Surrogate-model predictions

HfZrO4 (space group Pc, No. 7), pair made of antimony on the zirconium site and tungsten on the hafnium site (SbZr–WHf), chemically ordered alloy by ML-predicted HSE06 (remark: shallow levels aren't counted) → (-2/-1) level's depth below the conduction band minimum 0.75 eV
4H-SiC, pair made of gallium on the carbon site and a native carbon interstitial (Ga_C–C_i) by surrogate HSE06 (remark: shallow levels aren't counted) → (0/+1) level relative to the valence band maximum 1.93 eV
2H-WSe2, pair made of gallium on the selenium site and rhenium on the tungsten site (GaSe–ReW) by estimated HSE06 (remark: shallow levels aren't counted) → (-1/0) level relative to the valence band maximum 0.89 eV
monoclinic ZrO2 (space group P21/c, No. 14), pair made of gallium on the zirconium site and a nitrogen interstitial (Ga_Zr–N_i) by estimated HSE06 (remark: shallow levels aren't counted) → (-2/0) level relative to the valence band maximum 2.94 eV
h-BN, pair made of fluorine on the nitrogen site and a chromium interstitial (F_N–Cr_i) by ML-predicted HSE06 → binding energy of the complex (neutral pair from neutral constituents, positive = bound) 3.13 eV
diamond cubic Si (space group Fd-3m), Ru on Si's site next to interstitial O by surrogate HSE06 (remark: shallow levels aren't counted) → (0/+1) level relative to the valence band maximum 0.7 eV
low quartz (SiO2), pair made of carbon on the silicon site and copper on the silicon site (CSi–CuSi) by surrogate HSE06 → binding energy of the complex (C_Si• + Cu_Si× → (C_Si-Cu_Si)•, positive = bound) 1.38 eV
MgO, pair made of lithium on the magnesium site and tellurium on the oxygen site (LiMg–TeO) by ML-HSE06 → binding energy of the complex (Li_Mg′ + Te_O•• → (Li_Mg-Te_O)•, positive = bound) 1.97 eV
2H-MoS2, pair made of a chlorine interstitial and a copper interstitial (Cl_i–Cu_i) by ML-estimated HSE06 (remark: shallow levels aren't counted) → (0/+1) level relative to the valence band maximum 0.59 eV
GaAs, pair made of arsenic on the gallium site and calcium on the gallium site (AsGa–CaGa) by ML-predicted HSE06 (remark: shallow levels aren't counted) → (-1/0) level's depth below the conduction band minimum 0.27 eV
AlN, pair made of hafnium on the aluminum site and antimony on the aluminum site (HfAl–SbAl) by ML-estimated HSE06 → binding energy of the complex (Fermi energy at the conduction band edge, positive = bound) 1.39 eV
zinc-blende ZnS (space group F-43m, No. 216), pair made of fluorine on the sulfur site and a chlorine interstitial (F_S–Cl_i) by ML-estimated HSE06 → binding energy of the complex (F_S′ + Cl_i′ → (F_S-Cl_i)′′, positive = bound) 0.5 eV